Estimates, from a fitted model

# ML-estimated thermal conductivity λ [W m⁻¹ K⁻¹]; ML-estimated average volume per atom [Å³]; ML-estimated T_m [kelvins]
InAg3Se3 0.300 23.8 1002
CePtSb 1.80 24.5 1729
CaMg2P2 6.7 21.7 1801
Cs₈S₆Si 0.460 37.1 978
Ba6Sr3Ga12S5Se22 0.72 27.3 1302
Cu₁.₇₂Zn₁.₁₆Sn₀.₈₉₁Si₀.₀₉₉Se₄ 2.57 22.9 1133
KBiTe2 0.78 36.3 1030
PtTbS 10.4 19.64 1931
Sn₂BiTlSe₇ 0.54 28.3 855
BiMnOCl₂ 0.94 20.7 974
Li₀.₈Zr₀.₂H₂ 2.89 8.28 786
KSeHO₄ 1.35 14.88 628
YCdGeP3 3.21 22.1 1294
Rh₂BeO₄ 14.9 9.79 1969
GaAg₅S₄ 0.337 20.2 1144
NiSeBiO 2.88 17.10 1123
MgV₃Sb₂Mo₃O₂₀ 1.95 14.38 1188
CoP₀.₂N₀.₈ 15.5 9.39 1409
AgCuO 2.58 14.75 1216
Li2EuLuF8 3.16 12.01 1241
Sn12S 15.3 27.5 560
Fe₂WAl 19.1 12.60 1951
Ca2HfS4 2.13 24.1 1797
Ni₁₂Fe₄Ce 22.4 12.25 1501